A fitted model's guesses for real and hypothetical materials (not calculations)

ordered Mg0.25Hg0.75Co3S4 (P-43m) | ML-r2SCAN+U and HSE06 | maximum longitudinal piezoelectric stress coefficient: 0.26 C/m2
Ca2SO5 (C2) | ML-r2SCAN | maximum longitudinal piezoelectric stress coefficient: 0.55 C/m2
NiK2Ge2O6 (C2221) | ML-r2SCAN | maximum longitudinal piezoelectric stress coefficient: 0.09 C/m2
Al4MgP4Se (R3m) | ML-r2SCAN | maximum longitudinal piezoelectric stress coefficient: 0.09 C/m2